Machine-learning estimates, not calculations

According to ML-estimated r2SCAN, C on Cd moving with a neighbouring V_Cd in charge state -2 in CdTe (zinc-blende) has a migration barrier of 1.96 eV.
According to ML-predicted HSE06, one S atom in place of a host As atom as a nearest neighbour of substitutional Ti on the Ga site in zinc-blende GaAs has a binding energy for all-neutral constituents of 0.3 eV.
At the surrogate HSE06 level, a single As atom replacing Si paired with an extra Cu atom between lattice sites at nearest-neighbour distance in silicon shows a binding energy (attraction positive) for As_Si(+1) + Cu_i(0) → As_Si–Cu_i(+1) of 0.04 eV.
At the ML-predicted HSE06 level, the Ge_Si-Cr_i complex in α-quartz SiO2 (remark: shallow levels aren't counted) shows a transition level above valence band (-1/-2) of 7.37 eV.
At the surrogate HSE06 level, substitutional Ge on the Hf sublattice paired with W substituting for Hf in HfZrO4 [Pc] (an ordered alloy) (remark: shallow levels aren't counted) shows an energy of the +2/+1 transition above the valence band top of 3.26 eV.
At the ML-HSE06 level, an interstitial O atom directly beside Y occupying one W site in bulk 2H-WS2 shows a binding energy evaluated at mid-gap of 0.6 eV.
According to ML-predicted HSE06, the nearest-neighbour pair of P on the C sublattice and a single Si vacancy in 4H-SiC (remark: shallow levels aren't counted) has an energy of the -1/-2 transition above the valence band top of 2.39 eV.
According to ML-predicted r2SCAN, interstitial Ta atoms carrying total charge +5 in orthorhombic YF3 has a diffusion barrier of 2.6 eV.
At the ML-r2SCAN level, As on the O site paired with a O vacancy carrying total charge +1 in tetragonal ZrO2 shows a hopping barrier for long-range diffusion of 2.18 eV.
At the ML-predicted r2SCAN level, diffusing Ti interstitials [+2] in In2O3 (bixbyite) shows a migration barrier of 1.6 eV.
At the ML-predicted HSE06 level, a complex of As on the N site and interstitial F in wurtzite GaN shows a binding energy (positive if they attract) (Fermi level at the conduction band's bottom) of 0.16 eV.
At the ML-estimated HSE06 level, a C_O substitution paired with a hydrogen atom at an interstitial site in tetragonal GeO2 (remark: shallow levels aren't counted) shows a ε(0/-1) above the valence band maximum of 2.03 eV.
At the ML-predicted HSE06 level, a P_O substitution paired with an extra, interstitial H atom in α-Al2O3 shows a binding energy when E_F lies at the valence band's top of -1.29 eV.
According to ML-estimated HSE06, the Fe_Al substitutional defect and the Ag-on-Al substitution on neighbouring sites in wurtzite AlN has a defect-pair binding energy for Ag_Al(0) + Fe_Al(0) → Ag_Al–Fe_Al(0) of 0.37 eV.
According to ML-HSE06, Ni on Hf's site next to S on O's site in monoclinic HfO2 [P21/c] (remark: shallow levels aren't counted) has a location of ε(+4/+2) above the valence band edge of 1.4 eV.
At the ML-estimated HSE06 level, Ge atom at an interstitial site in the +4 charge state in SnO2 (rutile) shows an energy barrier for diffusion (excluding formation) of 0.51 eV.
At the ML-estimated DFT-r2SCAN level, migration of the vanadium interstitial in copper(I) oxide (Cu$_2$O) [#224] (cuprite, q = +4) shows a migration barrier of 0.95 eV.
According to ML-estimated HSE06, a complex of Na at an In site and Nb at an In site in cubic InP [F-43m] has a fixed-charge binding energy (q = -1) of 0.74 eV.
According to ML-predicted HSE06, the La monovacancy adjacent to B occupying one Al site in rhombohedral perovskite LaAlO3 (remark: shallow levels aren't counted) has a thermodynamic charge transition level (-1/-2) from the valence band of 1 eV.
At the surrogate HSE06 level, C on Se's site next to interstitial Cl in 2H-WSe2 [P63/mmc] (remark: shallow levels aren't counted) shows a (+1/0) level measured from the valence band maximum of 0.12 eV.
According to ML-r2SCAN, Zr_Ga + V_Ga complex with charge -2 in GaP (zinc-blende) has a migration barrier of 2.11 eV.
According to ML-HSE06, a Se_N substitution next to a sodium interstitial in orthorhombic Si2N2O has a fixed-charge binding energy for Se_N(-1) + Na_i(+1) → Se_N–Na_i(0) of 1.65 eV.
At the surrogate HSE06 level, Sn substituting for Sc and one F atom in an interstitial position on neighbouring sites in C-type Sc2O3 shows a binding energy for E_F pinned at mid-gap of 0.29 eV.
At the estimated HSE06 level, one Y atom in place of a host Ga atom directly beside a single S atom replacing O in β-Ga2O3 shows a binding energy of the complex formed via S_O(+2) + Y_Ga(0) → S_O–Y_Ga(+2) of -0.05 eV.